Neural-network predictions for materials that may not exist (not first-principles results).

| crystal | space group | functional | modulus of rigidity (G) [GPa] |
|---|---|---|---|
| TaMo2O6 | P-42_1m, tetragonal | ML-r2SCAN+U+rVV10 | 95 |
| Sr2HgAs2 | Pnma, orthorhombic | ML-r²SCAN | 24 |
| Li3Ta8Os3Ir5Sn5Si3 | Pmm2, orthorhombic | ML-r²SCAN | 100 |
| Ti5Si5Ge2Pd3 | R-3m, rhombohedral | ML-PBEsol | 70 |